Machine-learning estimates, not calculations

A nearest-neighbor pair of a chlorine atom occupying a nitrogen site and aluminum on the gallium site in wurtzite GaN (P63mc) was studied in estimated HSE06 (remark: shallow levels aren't counted), where its +2/0 level below the conduction band minimum equals 0.23 eV.
Within ML-estimated HSE06, the first-neighbour pair formed by the As-on-Al substitution and an extra Ni atom between lattice sites in alpha-Al2O3 (R-3c) (remark: shallow levels aren't counted) is found to have a transition level below conduction band (+2/+1) of 4.77 eV.